Values estimated by a neural network for materials that may not exist

Crystal, Symmetry, Functional, Predicted bandgap [eV]
rhombohedral K₃Ba₂PaSe₆, R-3c, ML-HSE06 hybrid DFT, 2.82
MgAu3Zn, P21/m, ML-HSE06 hybrid DFT, 0.00